# Learned estimates of DFT results for possibly hypothetical materials

With ML-r2SCAN+rVV10, we obtain for amorphous Nb47Ba46Ti7 oxide (remark: a learned potential made the glass) a density of 4.89 g/cm³. Calculations on Hg2InAlMg2Se7 (P-1, triclinic) with ML-r2SCAN+rVV10 yield a hole mass of 1.25 m_e.